{"formula": "CuZn(110) on LaInO3(001) (orthorhombic perovskite type)", "xc": "ML-r2SCAN+rVV10 with HSE06 band edges", "Schottky barrier height for electrons [eV]": 1.60}
{"formula": "Ir(111) on LaOBr(001) (matlockite structure)", "xc": "ML-r2SCAN+rVV10 with HSE06 band edges", "Schottky barrier height for electrons [eV]": 2.14}
{"formula": "Pb(111) on ZnWO4(010) (wolframite type)", "xc": "ML-r2SCAN+rVV10 with HSE06 band edges", "Schottky barrier height for electrons [eV]": 0.48}
{"formula": "Ir(001) on NaF(110) (rock salt type)", "xc": "ML-r2SCAN+rVV10 with HSE06 band edges", "Schottky barrier height for electrons [eV]": 3.98}
{"formula": "Au(001) on La-terminated La2SiO5(010) (X1 oxyorthosilicate type)", "xc": "ML-r2SCAN+rVV10 with HSE06 band edges", "Schottky barrier height for electrons [eV]": 3.25}
{"formula": "Pt(001) on MgTiO3(0001) (ilmenite type)", "xc": "ML-r2SCAN+rVV10 with HSE06 band edges", "Schottky barrier height for electrons [eV]": 2.84}
{"formula": "Ag(001) on La2SiO5(100) (X1 oxyorthosilicate type)", "xc": "ML-r2SCAN+rVV10 with HSE06 band edges", "Schottky barrier height for electrons [eV]": 2.88}
{"formula": "Rh(001) on MgAl2O4(001) (spinel structure)", "xc": "ML-r2SCAN+rVV10 with HSE06 band edges", "Schottky barrier height for electrons [eV]": 3.58}
{"formula": "Au(001) on Mg-terminated KMgF3(001) (cubic perovskite type)", "xc": "ML-r2SCAN+rVV10 with HSE06 band edges", "Schottky barrier height for electrons [eV]": 5.30}
{"formula": "Re(0001) on KTaO3(110) (cubic perovskite structure)", "xc": "ML-r2SCAN+rVV10 with HSE06 band edges", "Schottky barrier height for electrons [eV]": -0.20}
{"formula": "Ni(001) on BeAl2O4(100) (olivine type)", "xc": "ML-r2SCAN+rVV10 with HSE06 band edges", "Schottky barrier height for electrons [eV]": 5.01}
{"formula": "Rh(111) on ZrO2(111) (baddeleyite structure)", "xc": "ML-r2SCAN+rVV10 with HSE06 band edges", "Schottky barrier height for electrons [eV]": 1.85}
{"formula": "Os(0001) on AlPO4(10−12) (berlinite structure)", "xc": "ML-r2SCAN+rVV10 with HSE06 band edges", "Schottky barrier height for electrons [eV]": 3.07}
{"formula": "Rh(001) on C(110) (diamond structure)", "xc": "ML-r2SCAN+rVV10 with HSE06 band edges", "Schottky barrier height for electrons [eV]": 4.10}
{"formula": "CuAu(101) on LiAlO2(100) (γ-LiAlO2 structure)", "xc": "ML-r2SCAN+rVV10 with HSE06 band edges", "Schottky barrier height for electrons [eV]": 2.82}
{"formula": "Bi(0001) on NaTaO3(010) (orthorhombic perovskite type)", "xc": "ML-r2SCAN+rVV10 with HSE06 band edges", "Schottky barrier height for electrons [eV]": 1.12}
{"formula": "In(101) on LaScO3(100) (orthorhombic perovskite type)", "xc": "ML-r2SCAN+rVV10 with HSE06 band edges", "Schottky barrier height for electrons [eV]": 2.09}
{"formula": "Cd(0001) on NaCl(001) (rock salt type)", "xc": "ML-r2SCAN+rVV10 with HSE06 band edges", "Schottky barrier height for electrons [eV]": 2.77}
{"formula": "Cd(0001) on NaTaO3(010) (orthorhombic perovskite type)", "xc": "ML-r2SCAN+rVV10 with HSE06 band edges", "Schottky barrier height for electrons [eV]": 0.46}
{"formula": "Sn(100) on ZnO(11−20) (wurtzite structure)", "xc": "ML-r2SCAN+rVV10 with HSE06 band edges", "Schottky barrier height for electrons [eV]": -0.14}
{"formula": "CuAu(101) on ZrSiO4(101) (zircon type)", "xc": "ML-r2SCAN+rVV10 with HSE06 band edges", "Schottky barrier height for electrons [eV]": 3.38}
{"formula": "Cu3Au(111) on HfO2(100) (polar orthorhombic hafnia structure)", "xc": "ML-r2SCAN+rVV10 with HSE06 band edges", "Schottky barrier height for electrons [eV]": 1.94}
{"formula": "Ru(0001) on BeAl2O4(101) (olivine type)", "xc": "ML-r2SCAN+rVV10 with HSE06 band edges", "Schottky barrier height for electrons [eV]": 4.71}
{"formula": "In(101) on PbWO4(001) (scheelite structure)", "xc": "ML-r2SCAN+rVV10 with HSE06 band edges", "Schottky barrier height for electrons [eV]": 0.95}
{"formula": "Ag(111) on MgSiN2(010) (β-NaFeO2 type)", "xc": "ML-r2SCAN+rVV10 with HSE06 band edges", "Schottky barrier height for electrons [eV]": 2.99}
{"formula": "Ta(110) on Ta2O5(100) (B-type pentoxide type)", "xc": "ML-r2SCAN+rVV10 with HSE06 band edges", "Schottky barrier height for electrons [eV]": 0.91}
{"formula": "Pd(111) on KCl(110) (rock salt type)", "xc": "ML-r2SCAN+rVV10 with HSE06 band edges", "Schottky barrier height for electrons [eV]": 3.06}
{"formula": "Sn(100) on CaO(001) (rock salt structure)", "xc": "ML-r2SCAN+rVV10 with HSE06 band edges", "Schottky barrier height for electrons [eV]": 2.56}
{"formula": "Cr(110) on CaMoO4(112) (scheelite type)", "xc": "ML-r2SCAN+rVV10 with HSE06 band edges", "Schottky barrier height for electrons [eV]": 0.56}
{"formula": "Y(0001) on YF3(001) (β-YF3 type)", "xc": "ML-r2SCAN+rVV10 with HSE06 band edges", "Schottky barrier height for electrons [eV]": 2.62}
{"formula": "AgMg(110) on BaSO4(100) (baryte structure)", "xc": "ML-r2SCAN+rVV10 with HSE06 band edges", "Schottky barrier height for electrons [eV]": 2.41}
{"formula": "Ir(001) on SiC(11−20) (4H structure)", "xc": "ML-r2SCAN+rVV10 with HSE06 band edges", "Schottky barrier height for electrons [eV]": 1.78}